Approximate values: calculated results with some random noise added.

Method: approximate r²SCAN+rVV10 with HSE06 band edges; property: CBM of AlInP₂ relative to RuSe₂; structure: AlInP₂(100) [P4̄m2] [zincblende (110)]/RuSe₂(100) [Pa3̄]; value: 1.16 eV.
For a system consisting of N on O's site next to a vacancy of Ga in beta-Ga2O3 (C2/m) (remark: N_O–v_Ga(+1) can rearrange into a lower defect; N_O–v_Ga can rearrange into a lower defect), the approximate HSE06 metastable (+1/+2) defect level above the top of the valence band is 2.21 eV.
Note that the approximate r2SCAN vacancy–solute binding energy (positive values indicate attraction) for vacancy-assisted diffusion of substitutional Mn on Au sites in fcc gold (Fm3̄m) is 0.03 eV.
Within approximate HSE06, the metastable (+1/+2) defect level below the bottom of the conduction band for a defect pair of Mg on the Hf site and N on the O site in HZO (HfZrO₄) (Pc, long-range-ordered alloy) comes to 3.2 eV.
According to approximate r2SCAN, the E_seg (from bulk Ge) for Ga in place of Ge or Si at the interface of Si0.5Ge0.5 on Ge(001) (0.78×10¹⁴ per cm²) (remark: the alloy is an ordered stand-in) equals 0.02 eV.
Our approximate r2SCAN estimate of the partition energy E_part (in Al₀.₅Ga₀.₅As − in GaAs) for P_As at the Al₀.₅Ga₀.₅As/GaAs(001) interface (1.56×10¹⁴ cm⁻²) is about 0.0 eV.
Question: For a defect pair of Mg on the Si site and H at an interstitial site in alpha-quartz silica (remark: the host may rearrange around Mg_Si(0)), what is the binding energy Eb (energy released on pairing) for neutral defects in approximate HSE06? Answer: 5.8 eV.
Applied to SrTiO₃(110) [Pm3̄m]/TlBr(110) [Pm3̄m], approximate r²SCAN+rVV10 with HSE06 band edges gives the CBM of SrTiO₃ relative to TlBr as about 0.76 eV.
With the approximate HSE06 functional, the highest saddle-point energy for solute jumps for vacancy-assisted diffusion of substitutional Ti on Zn sites in zincblende zinc selenide (F4̄3m, neutral charge state) works out to about 1.3 eV.
Approximate r2SCAN impurity segregation energy (interface minus bulk In₀.₅Ga₀.₅As) for Te replacing As or P at the interface of In₀.₅Ga₀.₅As grown on InP(001) (1.43×10¹⁴ cm⁻²): 0.1 eV.
Approximate HSE06 puts the binding energy Eb (energy released on pairing) for neutral defects for Sn on Ga's site next to a vacancy of In in InGaZnO4 (P2/m, an ordered alloy) (remark: Sn_Ga–v_In(0) can rearrange into a lower defect; Sn_Ga–v_In can rearrange into a lower defect; the host may rearrange around v_In(0)) at 1.53 eV.
For a system consisting of GaAsP (P fraction 0.5)/In₀.₁₂₅Al₀.₆₈₇₅Ga₀.₁₈₇₅P on GaAs₀.₅P₀.₅(110), the approximate HSE06 + SOC VBM of GaAs₀.₅P₀.₅ relative to In₀.₁₂₅Al₀.₆₈₇₅Ga₀.₁₈₇₅P is 0.5 eV.
The approximate HSE06 value of the Em along [1 0 1] for Ga interstitial migration in monoclinic zirconia (P2₁/c, 1+ charge state) is about 3.19 eV.
Note on the Ba impurity in HCP Co at T = 600 K: grain boundary segregation free energy with approximate r2SCAN is about -1.18 eV.
This section concerns Zn₀.₆₂₅Mg₀.₃₇₅S₀.₁₈₇₅Te₀.₈₁₂₅/CdSe on GaSb(001), whose CBM of CdSe relative to Zn₀.₆₂₅Mg₀.₃₇₅S₀.₁₈₇₅Te₀.₈₁₂₅ in approximate HSE06 + SOC is -1.3 eV.
[approximate r2SCAN] The binding energy Eb (energy released on pairing) for O_As• + Hᵢ• → (O_As–Hᵢ)•• for a defect pair of O on the As site and H at an interstitial site in zincblende gallium arsenide is 0.63 eV.
Density functional theory with approximate r²SCAN (VASP, relaxed) puts the electron injection barrier shift for the Sb-on-Ge defect in atomic layer 2 (site 3, next to 1 Ge and 3 Si atoms) of the Si₀.₅Ge₀.₅/amorphous Ti₀.₃₃(Si,Ge)0.67 junction, sample 1 at -0.59 eV.
